Estimates, from a fitted model

compound | ML-estimated volume per atom [Å³]
Sb2ErS is 25.0
AlTeO3F is 12.57
Nd2SeI2 is 33.6
CoTe13 is 31.4
SrFe0.59Ni0.41O3 is 11.51
Cu2Hg2S0.96O0.04F6 is 14.50
Na9Eu3Si12O32F2 is 13.33
Ti10C18Se2Cl2O2 is 12.08